Surrogate-model predictions

compound; case; functional; binding energy (positive if they attract) (Nb_Al(+2) + Ti_Al(+1) → Nb_Al–Ti_Al(+3)) [eV]
wurtzite AlN; Nb_Al-Ti_Al pair; estimated HSE06; -1.01